Approximate values from a learned model for materials that may not exist.

C8H8N2 [Cm] | ML-HSE06 | estimated electronic band gap 4.02 eV
CuPTe4 [P2/m], neutral Cu vacancy, Cu-rich | ML-r²SCAN | defect formation energy 0.57 eV
I-42d MgSiAs2(100) on Ima2 Sr2In2O5(100) | ML-r2SCAN+rVV10 with HSE06 band edges | valence band step from Sr2In2O5 to MgSiAs2 0.90 eV
Zr3HfN3 [Pm-3m] | ML-r2SCAN+rVV10 | estimated electronic band gap 0.00 eV
PtZrSi(111) slab [Pnma] | ML-r²SCAN | surface formation energy 2.16 J/m^2
Ca3GaP3 [P1] | ML-r2SCAN and r2SCAN+rVV10 | static k value 16.5
Ca4In(SH)S5 [P3m1], (20-21) surface | ML-RPBE | RPBE Ead(CO) -0.32 eV
amorphous Si0.4Zr0.6O2/ML MoSe2 insulator-semiconductor interface | ML-r2SCAN with hybrid band edges (remark: a learned potential made the glass; this method failed a lab check) | ΔEc (Zr0.6Si0.4O2 minus MoSe2) 1.64 eV
CdPdPt2O6 [Cmmm] | ML-r²SCAN | compression modulus 213 GPa
Al2Ba2CsF11 [I4/mmm] | ML-HSE06 | estimated electronic band gap 9.36 eV
monolayer WSe2 on VS2 | ML-r2SCAN+rVV10 | unrelaxed work of separation W_sep 0.35 J/m^2
glassy 65.4SiO2-23.5B2O3-11.1ZrO2 (mol%) | ML-r2SCAN+rVV10 (remark: a learned potential made the glass) | energy of formation from the elements -2.87 eV/atom
La2PdO5 [I4/m], (001) surface | ML-r²SCAN | surface formation energy 0.90 J/m^2
Ga4Si7P12Te4 [P-43n] | ML-r²SCAN | ε_elec from r2SCAN 12.0
Ti5Ge3 on 3C-SiC(110) | ML-r2SCAN with HSE06 band edges (remark: this method failed a lab check) | n-type Schottky barrier height 0.38 eV
Sc4Ti15Ga2N9 [P-4m2], (112) surface | ML-r²SCAN | work function Φ 3.39 eV